Predictions of a model fitted to DFT:

the PbGe0.5Hf0.5O3/BaTi0.75Sn0.25O3 interface (substrate: Ba0.5Pb0.5TiO3(001)) was studied in an ML model of a dielectric-dependent hybrid+SOC (remark: this method failed a lab check), where its hole barrier from PbHf0.5Ge0.5O3 into BaSn0.25Ti0.75O3 equals 0.82 eV.
Within an ML model of a dielectric-dependent hybrid+SOC, the BaTiO3/BaGe0.5Sn0.5O3 interface (substrate: SrZr0.75Hf0.25O3(001)) (remark: this method failed a lab check) is found to have a hole barrier from BaTiO3 into BaSn0.5Ge0.5O3 of 0.37 eV.
Within an ML model of a dielectric-dependent hybrid+SOC, BaSnO3/AgNbO3 on Ba0.5Pb0.5TiO3(001) (remark: this method failed a lab check) is found to have a hole barrier from BaSnO3 into AgNbO3 of -1.32 eV.
SrSn0.5Ti0.5O3/YScO3 on SrHfO3(001) was studied in an ML model of a dielectric-dependent hybrid+SOC (remark: this method failed a lab check), where its hole barrier from SrSn0.5Ti0.5O3 into YScO3 equals -0.25 eV.
Within an ML model of a dielectric-dependent hybrid+SOC, the K0.5Na0.5Ta0.25Nb0.75O3/LaSc0.5Al0.5O3 interface (substrate: KTaO3(001)) (remark: this method failed a lab check) is found to have a hole barrier from K0.5Na0.5Ta0.25Nb0.75O3 into LaAl0.5Sc0.5O3 of 0.12 eV.
Within an ML model of a dielectric-dependent hybrid+SOC, the β-In0.25Al0.75GaO3/β-Al1.25In0.25Ga0.5O3 interface (substrate: β-Ga2O3(010)) (remark: this method failed a lab check) is found to have a hole barrier from β-Al0.75In0.25GaO3 into β-Al1.25In0.25Ga0.5O3 of 0.15 eV.
Within an ML model of a dielectric-dependent hybrid+SOC, the Bi0.5La0.5ScO3/BiYO3 interface (substrate: Ba0.5Sr0.5TiO3(001)) (remark: this method failed a lab check) is found to have a hole barrier from La0.5Bi0.5ScO3 into BiYO3 of -0.30 eV.
Within an ML model of a dielectric-dependent hybrid+SOC, β-AlIn0.5Ga0.5O3/β-In0.25Ga1.75O3 on β-Al0.5In1.5O3(010) (remark: this method failed a lab check) is found to have a hole barrier from β-AlIn0.5Ga0.5O3 into β-In0.25Ga1.75O3 of -0.07 eV.
PbZr0.75Ti0.25O3/KTaO3 on NaSbO3(001) was studied in an ML model of a dielectric-dependent hybrid+SOC (remark: this method failed a lab check), where its hole barrier from PbZr0.75Ti0.25O3 into KTaO3 equals 1.36 eV.
Within an ML model of a dielectric-dependent hybrid+SOC, β-Al1.5In0.25Ga0.25O3/β-Al0.75Ga1.25O3 on β-Al0.75In0.5Ga0.75O3(−201) (remark: this method failed a lab check) is found to have a hole barrier from β-Al1.5In0.25Ga0.25O3 into β-Al0.75Ga1.25O3 of -0.13 eV.
the PbTi0.75Hf0.25O3/YScO3 interface (substrate: SrZrO3(001)) was studied in an ML model of a dielectric-dependent hybrid+SOC (remark: this method failed a lab check), where its hole barrier from PbHf0.25Ti0.75O3 into YScO3 equals 0.89 eV.
AgNbO3/KTa0.5Nb0.5Po3 on KNbO3(001) was studied in an ML model of a dielectric-dependent hybrid+SOC (remark: this method failed a lab check), where its hole barrier from AgNbO3 into KTa0.5Nb0.5Po3 equals 0.16 eV.